README: all listed values are machine-learned estimates of what the stated method would give and should not be cited as calculations or measurements. Some random noise has been added.

If estimated r2SCAN is used for an overlayer of Ni(111) on IrO2(110) (rutile structure) with 13.8 atoms/nm² of H at the buried interface (remark: not checked against measurements), the resulting relaxed interfacial work of separation is 0.80 J/m².
The estimated r2SCAN functional places the relaxed separation work for the Ta(110)/Ti-ended Ti2AlN(0001) (211 MAX structure) junction incorporating 6.5 O atoms per square nanometre (remark: not checked against measurements) at 3.4 J/m2.
Estimated work of separation for YOF(0001) (rhombohedral oxyfluoride structure) covered first with 10.7 atoms/nm² of Al and then with Bi(0001) (remark: not checked against measurements) (estimated r2SCAN): 0.3 J/m2.
Based on estimated r2SCAN, the interfacial work of separation for PdCoO2(01-12) (delafossite structure) coated with Ni(001), with a sheet density of 1.3e15 S atoms per cm² at the boundary (remark: not checked against measurements) is estimated at 0.45 J/m2.
Estimated separation energy per unit area (after relaxation, impurity kept on the side that minimizes the energy) for Ag(001) on rutile-type GeO2(100) with 4.0e14 Cl atoms per square centimetre trapped beneath the film (remark: not checked against measurements) (estimated r2SCAN): 0.1 J/m2.
The predicted relaxed work of separation (cost per unit area of detaching the film, with the impurity on the more favourable face) for a film of Mo(110) on ZrO2(101) (tetragonal zirconia structure) with F at 1/2 monolayer coverage at the interface (remark: not checked against measurements), using estimated r2SCAN, is 1.2 J/m².
What does estimated r2SCAN+rVV10 give for the work of adhesion (energy per area to part the interface into relaxed surfaces, leaving the impurity where the energy is lower) of the TiN(001)-on-pseudobrookite-type Ta3N5(110) interface carrying 9.8 atoms/nm² of S (remark: this method failed its lab check)? 0.9 J/m2.
Modelling a film of Ir(111) on TiN(110) (rock salt structure) with N at a coverage of 1/3 ML at the interface (remark: this method has passed no lab check, and failed one on pairs that react) with estimated r2SCAN+rVV10, one finds that the work of separation (relaxed separated slabs minus the joined interface, per unit area, with the impurity on its preferred side) is 2.5 J/m².
The entry for a film of Ba(110) on rock salt-type MgO(001) with Al impurities at 4.7e14 cm⁻² at the interface (remark: not checked against measurements) records the estimated r2SCAN work of separation as 0.1 J/m².
Next is Ti-ended Ti2AlC(0001) (211 MAX structure) coated with Ca(111), with H at 1.86 monolayer coverage at the boundary (remark: not checked against measurements), where estimated r2SCAN puts the impurity-modified work of separation at 1.2 J/m2.
We consider Bi(0001) on Al-ended 211 MAX-type V2AlC(0001) with 2.00 ML of C trapped beneath the film (remark: not checked against measurements), for which the estimated r2SCAN work of separation (relaxed separated slabs minus the joined interface, per unit area, with the impurity on its preferred side) is about 0.11 J/m².
Method: estimated r2SCAN+rVV10; property: work of separation (relaxed separated slabs minus the joined interface, per unit area, with the impurity on its preferred side); structure: an overlayer of Pd(111) on Hf-ended SrHfO3(101) (orthorhombic perovskite structure) with B at a dose of 9.0e14 cm^-2 at the buried interface (remark: this method failed a lab check: a work of adhesion's change between two substrates); value: 1.4 J/m².
Next is Hf-ended SrHfO3(101) (orthorhombic perovskite structure) covered first with 6.0 atoms/nm² of B and then with In(101) (remark: this method failed a lab check: a work of adhesion's change between two substrates), where estimated r2SCAN+rVV10 puts the relaxed work of separation (cost per unit area of detaching the film, with the impurity on the more favourable face) at 0.93 J/m².
Applied to the W(110)/N-ended ε-TaN-type TaN(11-21) stack with 2/3 ML of Cr between the layers (remark: this method has passed no lab check, and failed one on pairs that react), estimated r2SCAN+rVV10 gives the impurity-modified work of separation as 4.8 J/m².
Property: film-substrate work of separation (including relaxation, with the impurity remaining on the surface where it is more stable); system: Re(0001) on Mo2N(001) (anti-anatase structure) with an amount of S equivalent to 0.20 ML where the two meet (remark: not checked against measurements); estimated r2SCAN value: about 2.04 J/m².
For the Pd(001)/MgO(110) (rock salt structure) interface with 4.0e14 atoms/cm² of H (remark: this method failed a lab check: a work of adhesion's change between two substrates), the estimated r2SCAN+rVV10 relaxed work of separation is 1.8 J/m².
Estimated relaxed separation energy per unit area for a film of Pt(111) on La-ended X1 oxyorthosilicate-type La2SiO5(010) with a sheet density of 3.2e14 C atoms per cm² at the interface (remark: this method failed a lab check: a work of adhesion's change between two substrates) (estimated r2SCAN+rVV10): about 1.6 J/m².
Note that the estimated r2SCAN+rVV10 relaxed separation energy per unit area for the AgMg(110)/TiSi-ended Mn5Si3-type Ti5Si3(10-11) boundary decorated with B at 0.69 monolayer coverage (remark: this method has passed no lab check, and failed one on pairs that react) is 2.1 J/m2.
